Estimated by a model fitted to DFT

We ran ML-r2SCAN+rVV10 on the Au(001)–MoB(110) (α-MoB type) interface (remark: this method has passed no lab check, and failed one on pairs that react) and found that its work of separation is 2.65 J/m².
We ran ML-r2SCAN+rVV10 on the Ti(0001)–B-terminated VB₂(0001) (aluminium diboride type) interface (remark: this method has passed no lab check, and failed one on pairs that react) and found that its work of separation is 8.08 J/m².
We ran ML-r2SCAN+rVV10 on Im3̄m Cr(110) on top of Pnma P₂O₅(100) (remark: this method failed a lab check: work of separation) and found that its work of separation is 0.44 J/m².
When Fd3̄m YRh₂(100) on top of Im3̄m Cr(111) is calculated with ML-r2SCAN+rVV10, the work of separation is 3.94 J/m².
We ran ML-r2SCAN+rVV10 on P6₃/mmc TiSe(101̄0) on top of I4̄2m Ag₂BaGeS₄(001) (remark: this method failed a lab check: work of separation) and found that its work of separation is 1.06 J/m².
When I4/mmm Ba₃In₂O₆(001) on top of P3₁21 Se(101̄0) is calculated with ML-r2SCAN+rVV10, the work of separation is 0.47 J/m².
We ran ML-r2SCAN+rVV10 on Fm3̄m TbTe(100) on top of I4̄3d Cu₁₅Si₄(100) and found that its work of separation is 1.56 J/m².
When Pnma TiSi(110) on P6/mmm BaAg5(0001) is calculated with ML-r2SCAN+rVV10, the work of separation is 1.91 J/m².
When R-3m CaCN2(01-12) on Pnma YCuS2(100) is calculated with ML-r2SCAN+rVV10, the work of separation is 0.54 J/m².
We ran ML-r2SCAN+rVV10 on P63/mcm Hf5Ge3(10-10) on P63/mmc Ru(10-11) and found that its work of separation is 5.22 J/m².
When P6₃/mmc ZrNi₃(0001) on top of Fm3̄m LaN(100) is calculated with ML-r2SCAN+rVV10 (remark: this method failed a lab check: work of separation), the work of separation is 1.82 J/m².
We ran ML-r2SCAN+rVV10 on Pm3̄m NdB₆(111) on top of Pm3̄m YbHg(111) and found that its work of separation is 1.6 J/m².
When the Co(0001)–LiCl(110) (rock salt type) interface is calculated with ML-r2SCAN+rVV10 (remark: this method failed a lab check: a work of adhesion's change between two substrates), the work of separation is 0.62 J/m².
When I4/mmm SrGa₄(101) on top of Fm3̄m NaBr(100) is calculated with ML-r2SCAN+rVV10 (remark: this method failed a lab check: work of separation), the work of separation is 0.48 J/m².
When the Pt(111)–CdF₂(110) (fluorite type) interface is calculated with ML-r2SCAN+rVV10 (remark: this method failed a lab check: a work of adhesion's change between two substrates), the work of separation is 0.99 J/m².
When the Ti(0001)–Si-terminated V₃Si(111) (A15 type) interface is calculated with ML-r2SCAN+rVV10 (remark: this method has passed no lab check, and failed one on pairs that react), the work of separation is 4.35 J/m².
We ran ML-r2SCAN+rVV10 on I4/mcm Ta2Ni(110) on R3m NiS(10-11) and found that its work of separation is 3.93 J/m².
When Pm3̄m VIr₃(100) on top of P6₃/mmc Tc(101̄0) is calculated with ML-r2SCAN+rVV10, the work of separation is 6.2 J/m².
When I4/mcm Ta₂Si(112) on top of Pmmn Cu₃Al(021) is calculated with ML-r2SCAN+rVV10, the work of separation is 3.83 J/m².
When P4₂/mnm GeO₂(101) on top of Fm3̄m K₂O(111) is calculated with ML-r2SCAN+rVV10, the work of separation is 0.63 J/m².
We ran ML-r2SCAN+rVV10 on P6₃/m Nb₃S₄(112̄0) on top of I4/mmm Ca₄Bi₂O(001) (remark: this method failed a lab check: work of separation) and found that its work of separation is 0.58 J/m².
When Cmcm ZrSi(001) on top of Pc Ag₂ZnSiO₄(010) is calculated with ML-r2SCAN+rVV10 (remark: this method failed a lab check: work of separation), the work of separation is 2.17 J/m².
We ran ML-r2SCAN+rVV10 on Fm3̄m SrSe(100) on top of F4̄3m BAs(100) and found that its work of separation is 0.3 J/m².
When I4/mmm TiH2(101) on Pm-3m MgPd(110) is calculated with ML-r2SCAN+rVV10, the work of separation is 1.93 J/m².
When P6₃/mmc NiSb(101̄1) on top of Fd3̄m HfMo₂(100) is calculated with ML-r2SCAN+rVV10, the work of separation is 3.89 J/m².
When Fm-3m CaF2(111) on C2/c Nb2O5(100) is calculated with ML-r2SCAN+rVV10, the work of separation is 0.59 J/m².
We ran ML-r2SCAN+rVV10 on Pm3̄m LaCd(110) on top of Fm3̄m DyH₂(111) and found that its work of separation is 1.38 J/m².
We ran ML-r2SCAN+rVV10 on I4/mcm Zr2Ni(110) on P63/mmc ZrNi3(0001) and found that its work of separation is 4.6 J/m².
When P3̄m1 Ag₂BaS₂(0001) on top of R3̄m B(101̄1) is calculated with ML-r2SCAN+rVV10, the work of separation is 1.7 J/m².
When Pt3Sn(111) on Al-ended AlB2(0001) (aluminium diboride structure) is calculated with ML-r2SCAN+rVV10 (remark: this method has passed no lab check, and failed one on pairs that react), the work of separation is 3.89 J/m².
When P63/mmc Ta2GaC(0001) on I4/mcm Ir3Si(101) is calculated with ML-r2SCAN+rVV10, the work of separation is 6.46 J/m².
When P4/mmm TiAl(101) on top of I4/mcm Pt₃Ge(101) is calculated with ML-r2SCAN+rVV10, the work of separation is 4.38 J/m².